We used a machine-learned model to estimate what the named method would give for every value below; these are not calculations or measurements. Some random noise has been added.

With ML-HSE06, the binding energy of the added interstitial for interstitial Ag held at the SiV cluster in germanium (remark: all defects neutral) is about 3.93 eV.
The entry for the O interstitial in the first coordination shell of Ca at a site normally held by Ge in SiGe, ordered as zinc blende (the real alloy is random) (remark: all defects neutral) records the ML-HSE06 binding energy as 2.0 eV.
In ML-r2SCAN+rVV10, the relaxed adhesion energy (work per area to split the interface, minimized over which surface keeps the impurity) associated with the interface between Zn(0001) and corundum-type Al2O3(0001) containing 8.9 atoms of Cl per square nanometre (remark: this method failed a lab check: a work of adhesion's change between two substrates) is 0.8 J/m2.
The short answer is that the ML-HSE06 defect-defect binding energy for a defect pair in SiO2 with the Ca_Si substitutional defect next to a vacancy left by a missing O atom (remark: all defects neutral) is about 6.2 eV.
With ML-HSE06, the binding energy for a complex of an extra B atom between lattice sites and C on the O sublattice at nearest-neighbour separation in anatase TiO2 (remark: all defects neutral) is 3.7 eV.
Entry for the 1NN complex of Br on the O sublattice with the Au_In substitutional defect in In2O3 (Ia-3): ML-HSE06 neutral-state binding energy = 1.8 eV.
Property: relaxed film-substrate work of separation; system: an overlayer of Ir(111) on rhenium diboride-type ReB2(10-10) with 1.0e15 atoms/cm² of Cl at the buried interface (remark: this method has passed no lab check, and failed one on pairs that react); ML-r2SCAN+rVV10 value: 0.60 J/m2.
For Zr occupying one Mo site as a nearest neighbour of a single Sr atom replacing Mo in monolayer MoSe2, we find the ML-HSE06 pair binding strength (energy by which the neutral pair lies below its separate neutral constituents) to be 0.5 eV.
Applied to a complex of the Ni interstitial and the P-on-Si substitution at nearest-neighbour separation in silicon, ML-HSE06 gives the pairing energy (isolated neutral defects minus neutral pair, positive if bound) as about 0.11 eV.
The value we adopt for the ML-HSE06 incremental binding energy (separate cluster and interstitial minus the combined complex, all neutral) of a vacant site bordered by two Mg in substitutional positions in Ge (Fd-3m) after capturing the Mn_i defect is about 2.2 eV.
The short answer is that the ML-r2SCAN+rVV10 relaxed work of separation for rock salt-type TiN(110) coated with K(110), with 12.3 atoms/nm² of B at the boundary (remark: this method has passed no lab check, and failed one on pairs that react) is about 1.71 J/m².
According to ML-r2SCAN, the relaxed work of separation (cost per unit area of detaching the film, with the impurity on the more favourable face) for Cr(110)/Co2Si-type Ni2Si(100) with P at an areal density of 3.9 nm^-2 between film and substrate (remark: not checked against measurements) equals about 2.82 J/m2.
Evaluating the segregation energy (negative when the best interface site is more stable than a site inside the semiconductor) for the ScZn (relaxed from COD 1527719)/Si(001) heterointerface hosting the Al_i defect (remark: an idealized interface) with ML-r2SCAN gives about -2.59 eV.
